Predictions of a model fitted to DFT for possibly hypothetical materials.

Formula; Space group; System; Functional; Heat of solution with respect to the pure elemental solute [eV]
Ir; #225; dilute Sr impurity; ML-r2SCAN meta-GGA; 3.53
Sb; #166; dilute Ge impurity; ML-r²SCAN+rVV10; 0.27